{"compound": "tetragonal ordered Hf0.5Ti0.5Be2O4", "space_group": "P4/mmm, No. 123", "method": "ML-r2SCAN", "strongest infrared line [cm-1]": 630}
{"compound": "CuSr2F6", "space_group": "P42/mnm", "method": "ML-r2SCAN and HSE06", "strongest infrared line [cm-1]": 353}
{"compound": "tetragonal Ag2CuCdF6", "space_group": "I4mm, No. 107", "method": "ML-r2SCAN and HSE06", "strongest infrared line [cm-1]": 398}
{"compound": "monoclinic Ni8TeS3O20", "space_group": "P21/c, No. 14", "method": "ML-r2SCAN+U and HSE06", "strongest infrared line [cm-1]": 986}
{"compound": "RbTi6ReGe2O20", "space_group": "P1", "method": "ML-r2SCAN", "strongest infrared line [cm-1]": 481}
{"compound": "Sr2VOF6", "space_group": "Cc", "method": "ML-r2SCAN+U and HSE06", "strongest infrared line [cm-1]": 729}
{"compound": "orthorhombic Al2P4O13", "space_group": "C2221, No. 20", "method": "ML-r2SCAN", "strongest infrared line [cm-1]": 1059}
{"compound": "Rb3LaP2S8", "space_group": "P21", "method": "ML-r2SCAN", "strongest infrared line [cm-1]": 553}
{"compound": "monoclinic ordered Ag2Se0.5S3.5Si", "space_group": "Cc, No. 9", "method": "ML-r2SCAN", "strongest infrared line [cm-1]": 532}
{"compound": "Na2SnF6", "space_group": "P42/mnm", "method": "ML-r2SCAN", "strongest infrared line [cm-1]": 505}
{"compound": "orthorhombic Ho(SeO3)Br", "space_group": "Pnma, No. 62", "method": "ML-r2SCAN", "strongest infrared line [cm-1]": 673}
{"compound": "monoclinic Li17Se3Br2N3", "space_group": "Pm, No. 6", "method": "ML-r2SCAN", "strongest infrared line [cm-1]": 443}
{"compound": "rhombohedral magnesium dichromate (MgCr2O7)", "space_group": "R-3m, No. 166", "method": "ML-r2SCAN+U and PBEsol+U", "strongest infrared line [cm-1]": 879}
{"compound": "orthorhombic yttrium niobate (YNbO4)", "space_group": "Pmna, No. 53", "method": "ML-r2SCAN", "strongest infrared line [cm-1]": 568}
{"compound": "rhombohedral dysprosium formate (Dy(HCO2)3)", "space_group": "R3m, No. 160", "method": "ML-r2SCAN", "strongest infrared line [cm-1]": 1793}
{"compound": "Y2Ag2Se3O", "space_group": "Cm", "method": "ML-r2SCAN", "strongest infrared line [cm-1]": 368}
{"compound": "Ca2MnWO6", "space_group": "I4/m", "method": "ML-r2SCAN+U and HSE06", "strongest infrared line [cm-1]": 502}
{"compound": "K2In2Y2O7", "space_group": "P-3m1", "method": "ML-r2SCAN", "strongest infrared line [cm-1]": 314}
{"compound": "triclinic Ag4InF7", "space_group": "P-1, No. 2", "method": "ML-r2SCAN and HSE06", "strongest infrared line [cm-1]": 390}
{"compound": "monoclinic La2CaZrO6", "space_group": "P21/c, No. 14", "method": "ML-r2SCAN", "strongest infrared line [cm-1]": 305}
{"compound": "tetragonal Cs4OBr2", "space_group": "I4/mmm, No. 139", "method": "ML-r2SCAN+rVV10 and r2SCAN", "strongest infrared line [cm-1]": 219}
{"compound": "monoclinic CaGa4O7", "space_group": "C2/c, No. 15", "method": "ML-r2SCAN", "strongest infrared line [cm-1]": 626}
{"compound": "PbHfO4", "space_group": "P1", "method": "ML-r2SCAN", "strongest infrared line [cm-1]": 380}
{"compound": "orthorhombic Sr2MgSnS5", "space_group": "Cmc21, No. 36", "method": "ML-r2SCAN", "strongest infrared line [cm-1]": 197}